Estimated by a model fitted to DFT

| crystal | space group | case | method | remark | result |
|---|---|---|---|---|---|
| wurtzite GaN | P63mc | Cd atom occupying a Ga site paired with a N interstitial | ML-estimated HSE06 | shallow levels aren't counted | thermodynamic charge transition level (0/-1) from the valence band 2.66 eV |
| monoclinic HfO2 | - | zirconium atom occupying a hafnium site paired with an iron atom at an interstitial site | ML-estimated HSE06 | shallow levels aren't counted | transition level above valence band (0/-1) 5.31 eV |
| α-Al2O3 | - | B on Al's site next to Ge on Al's site | ML-estimated HSE06 | shallow levels aren't counted | transition level for +2/+1 relative to the VBM 0.41 eV |
| 4H-SiC | - | Fe_C-Fe_Si pair | ML-estimated HSE06 | shallow levels aren't counted | transition level above valence band (-1/-2) 2.5 eV |